Task: estimate the ML model of the study of a defect (r2SCAN, against HSE06's band edges) result for iron at an interstitial site in CaGeO3 [No. 62] (remark: further charges may be stable).
Answer: defect formation energy for a midgap Fermi level, minimized over the allowed atomic chemical potentials 2.86 eV